{"compound": "Hf2 Sn1 Te4", "space_group": "P-1", "method": "ML-r2SCAN+rVV10", "longitudinal wave speed c_L [km s⁻¹]": 2.95}
{"compound": "SrAuB", "space_group": "Pnma", "method": "ML-r²SCAN", "longitudinal wave speed c_L [km s⁻¹]": 3.51}
{"compound": "Au4 Fe3 Pt27 Sr2", "space_group": "P2/c", "method": "ML-r²SCAN", "longitudinal wave speed c_L [km s⁻¹]": 3.93}
{"compound": "Mg2NiAsRuRh2", "space_group": "R-3m", "method": "ML-r²SCAN", "longitudinal wave speed c_L [km s⁻¹]": 5.73}
{"compound": "O3 Te1 Zn1", "space_group": "Pbca", "method": "ML-r²SCAN", "longitudinal wave speed c_L [km s⁻¹]": 3.93}
{"compound": "Ba3CaO4", "space_group": "Cmmm", "method": "ML-r²SCAN", "longitudinal wave speed c_L [km s⁻¹]": 4.93}
{"compound": "AuO2Cl", "space_group": "Pmma", "method": "ML-r2SCAN+rVV10", "longitudinal wave speed c_L [km s⁻¹]": 2.91}
{"compound": "Na2LiY2B3N6", "space_group": "Pn-3m", "method": "ML-r²SCAN", "longitudinal wave speed c_L [km s⁻¹]": 7.19}
{"compound": "Ge1 Ni1 Zr1", "space_group": "F-43m", "method": "ML-r²SCAN", "longitudinal wave speed c_L [km s⁻¹]": 6.01}
{"compound": "AuSn5P4", "space_group": "I4/mmm", "method": "ML-r²SCAN", "longitudinal wave speed c_L [km s⁻¹]": 4.32}
{"compound": "Ir2 Pt3 Sr1", "space_group": "P6/mmm", "method": "ML-r²SCAN", "longitudinal wave speed c_L [km s⁻¹]": 4.35}
{"compound": "Ca2 O2 P3 Sc4", "space_group": "I4/mmm", "method": "ML-r²SCAN", "longitudinal wave speed c_L [km s⁻¹]": 7.35}
{"compound": "Hf4 P8 Sr1", "space_group": "C2/m", "method": "ML-r²SCAN", "longitudinal wave speed c_L [km s⁻¹]": 4.90}
{"compound": "Ta6NiN2O9", "space_group": "Cm", "method": "ML-r²SCAN", "longitudinal wave speed c_L [km s⁻¹]": 5.81}
{"compound": "LiHCO3", "space_group": "P21", "method": "ML-r2SCAN+rVV10", "longitudinal wave speed c_L [km s⁻¹]": 5.28}
{"compound": "Mn2 O11 P2 Sn1 Sr2", "space_group": "P21/c", "method": "ML-r2SCAN+U", "longitudinal wave speed c_L [km s⁻¹]": 5.49}
{"compound": "In4 Nb1 Ti5", "space_group": "Pnnm", "method": "ML-r²SCAN", "longitudinal wave speed c_L [km s⁻¹]": 5.06}
{"compound": "Al2 Au1 La1 Rh1", "space_group": "I4mm", "method": "ML-r²SCAN", "longitudinal wave speed c_L [km s⁻¹]": 4.27}
{"compound": "Cr3 Nb2 W4", "space_group": "P-3m1", "method": "ML-r²SCAN", "longitudinal wave speed c_L [km s⁻¹]": 5.30}
{"compound": "Ba1 Ca1 F6 Fe1", "space_group": "P312", "method": "ML-r2SCAN+U", "longitudinal wave speed c_L [km s⁻¹]": 4.67}
{"compound": "Pt12 Ti3 Zn7 Zr10", "space_group": "P-3m1", "method": "ML-r²SCAN", "longitudinal wave speed c_L [km s⁻¹]": 4.49}
{"compound": "Al3 Zr5", "space_group": "I4/mcm", "method": "ML-r²SCAN", "longitudinal wave speed c_L [km s⁻¹]": 5.77}
{"compound": "Cu2UO2(PO4)2", "space_group": "Cm", "method": "ML-r²SCAN", "longitudinal wave speed c_L [km s⁻¹]": 4.87}
{"compound": "Ca4GeSb", "space_group": "P4/mmm", "method": "ML-r²SCAN", "longitudinal wave speed c_L [km s⁻¹]": 4.77}